Estimated by a model fitted to DFT

Crystal  Functional  Remark  Work of separation [J m⁻²]
IrF₃(01-12) with a Hf₃Ge(110) overlayer  ML-predicted r2SCAN+rVV10  this method failed a lab check: work of separation  4.15